Surrogate-model predictions

Compound	Case	Functional	Result
4H-SiC	Lu-for-Si substitution complexed with a vanadium-for-Si substitution	ML-predicted HSE06 hybrid DFT	complex binding energy for Lu_Si[-1] + vanadium_Si[0] -> (Lu_Si–vanadium_Si)[-1] (positive if bound) 0.32 eV
monoclinic HfO2	Ta on Hf's site next to interstitial C	ML-estimated HSE06	neutral complex dissociation energy 1.69 eV